| formula | space group | functional | summed IR intensity ΣI_IR [km/mol] |
|---|---|---|---|
| triclinic Na2SbAsSe4 | P1 | ML-r2SCAN+rVV10 and PBEsol+U | 1538 |
| rhombohedral B6MoO12 | R-3 | ML-DFT (r2SCAN) | 25817 |
| monoclinic strontium diselenite | Cm | ML-r2SCAN+U and HSE06 | 3629 |
| monoclinic ZrMoO5 | C2/c | ML-DFT (r2SCAN) | 9817 |
| BaSr2(PO4)2 | R-3 | ML-DFT (r2SCAN) | 7864 |
| orthorhombic Sr2Zn3O5 | Immm | ML-DFT (r2SCAN) | 6022 |
| Rb4WO5 | P-1 | ML-DFT (r2SCAN) | 4659 |
| rhombohedral In4Te3Se3 | R3m | ML-r2SCAN+rVV10 and r2SCAN | 2030 |
| ZnBr2 | Pnma | ML-r2SCAN+rVV10 and r2SCAN | 270 |
| monoclinic Cs8La2Ti2Si2O15 | P21/m | ML-DFT (r2SCAN) | 18385 |
| orthorhombic AlTiTaO6 | P21212 | ML-DFT (r2SCAN) | 14963 |
| triclinic Sc3AuO6 | P-1 | ML-PBEsol+U | 9604 |
| Rb4UO5 | I4cm | ML-DFT (r2SCAN) | 5619 |
| Gd3AuO6 | P-1 | ML-PBEsol+U | 7574 |
| β-beryllium dihydroxide | - | ML-DFT (r2SCAN) | 3896 |
| YMg4Sc4Tl3O16 | R-3 | ML-DFT (r2SCAN) | 21160 |
| trigonal RbLiHfF6 | P-31c | ML-DFT (r2SCAN) | 2264 |
| RaCuO2 | Cmcm | ML-PBEsol+U | 2003 |
| trigonal GaSiPSe | P3m1 | ML-r2SCAN+rVV10 and r2SCAN | 591 |
| trigonal Ni3In3SbSi2O14 | P321 | ML-DFT (r2SCAN) | 15192 |
| tetragonal Mg3ZnGa10S19 | I-4 | ML-r2SCAN+rVV10 and r2SCAN | 8784 |
| monoclinic aluminum orthoniobate | P2/c | ML-DFT (r2SCAN) | 7979 |
| orthorhombic Na2MgSiSe4 | Pmn21 | ML-DFT (r2SCAN) | 1822 |
| orthorhombic BaAg2TiSe4 | I222 | ML-DFT (r2SCAN) | 1722 |
| triclinic Sc7Co9O24 | P1 | ML-r2SCAN+U and HSE06 | 27978 |
| Ra3Cr2Sb14Te7Se20 | P-1 | ML-r2SCAN and HSE06 | 7575 |
| BaMgH4 | Cmc21 | ML-DFT (r2SCAN) | 13561 |
| monoclinic Ba2Sn4O9F2 | C2/m | ML-DFT (r2SCAN) | 10212 |
| orthorhombic CsTmZnSe3 | Cmcm | ML-r2SCAN+rVV10 and r2SCAN | 934 |
| tetragonal Ca4In2Te2Se5 | P4/mbm | ML-r2SCAN+rVV10 and r2SCAN | 3441 |
| double perovskite Sr2CoNbO6 | Fm-3m | ML-r2SCAN+U | 13385 |
| orthorhombic Sr4Ni4O11 | Cmmm | ML-r2SCAN+U and PBEsol+U | 11800 |